Surrogate-model predictions

[surrogate r²SCAN+rVV10] ruthenium aluminide (110) [Pm-3m]/calcium metaniobate (010) [Pbcn] stack (remark: this method failed a lab check: work of separation): interfacial work of separation = 1.48 J/m²